| Crystal | Space group | System | Method | Remark | Result |
|---|---|---|---|---|---|
| YCaLa2Ir | Cmmm | - | ML-r²SCAN | - | spectral width of the indefinite-permittivity range 0.000 eV |
| SrIrPdPt | P63/mmc | - | ML-r²SCAN | - | atomization energy per atom 5.13 eV/atom |
| CuNiO2 | C2/m | - | ML-r2SCAN+U | - | vibrational free energy at 200 K 50.7 meV per atom |
| MgBeS2 | Pmc21 | Li on Be's site, in the growth that favours it most | ML-r2SCAN with HSE06 band edges | further charges may be stable | energy of formation for net charge -1 with the electron chemical potential at the VBM 2.04 eV |
| C16H20Re2CuN4O10 | P-1 | - | ML-r2SCAN+rVV10 shifted to the HSE06 gap | - | Abbe value 34.9 |
| Y3RhZn3Ge2 | P-62m | - | ML-r²SCAN | - | ħω of the lowest plasmon 14.6 eV |
| AgBrF6 | P21 | - | ML-r2SCAN+rVV10 | - | minimum phonon thermal conductivity 0.496 W m⁻¹ K⁻¹ |
| Ba3GeO4 | R-3m | - | ML-r2SCAN + spin-orbit coupling | - | valence-band linear Rashba/Dresselhaus spin-splitting coefficient 0.0000 eV Å |